In place of calculations or measurements, all entries below give a machine-learned model's estimate of what the named method would yield. Some random noise has been added.

In the case of a single Li interstitial where CaPb3 meets Si(001) (remark: an idealized interface), the bulk-to-interface transfer energy (dopant energy at the best interface site minus that in the semiconductor) from surrogate r2SCAN is about -0.2 eV.
Q: What is the surrogate HSE06 pair binding strength (energy by which the neutral pair lies below its separate neutral constituents) for substitutional Zn next to the W-on-Ge substitution in germanium? A: -0.1 eV.
For an extra Hf atom between lattice sites immediately neighbouring the Cl-on-O substitution in ZrSiO4 (I41/amd), surrogate HSE06 gives the neutral-state binding energy as -1.24 eV.
If surrogate HSE06 is used for the 1NN complex of Ru substituting for W with C at a site normally held by W in monolayer WS2, the resulting binding energy (separated minus paired, all defects neutral) is 1.6 eV.
The value we adopt for the surrogate HSE06 pair stabilization energy (energy saved by combining two neutral defects into a neutral complex) of a complex of the Ru_i defect and Zn at a site normally held by Si at nearest-neighbour separation in ZrSiO4 is 6.2 eV.
Surrogate HSE06 neutral-pair binding energy (positive when the pair is more stable than its separate neutral parts) for S occupying one As site adjacent to a single Zr atom replacing In in InGaAs2 (P-4m2): about 0.4 eV.
The table lists the surrogate HSE06 neutral-state binding energy for the Ru interstitial paired with interstitial Ag at nearest-neighbour distance in ZnS (F-43m) as 1.12 eV.
The value we adopt for the surrogate HSE06 interstitial binding energy (relative to the existing neutral cluster and a distant neutral interstitial, positive if bound) of one Li atom in an interstitial position added to the dopant-decorated vacancy As4V in Ge is about 1.9 eV.
Property: pair binding energy (neutral charge states, negative if unbound); system: interstitial Pt and Nb on the N sublattice on neighbouring sites in orthorhombic Si2N2O; surrogate HSE06 value: about 1.8 eV.
We report the surrogate HSE06 interstitial trapping energy for the F interstitial held at a single Sb4V defect in germanium (remark: all defects neutral) as 0.7 eV.
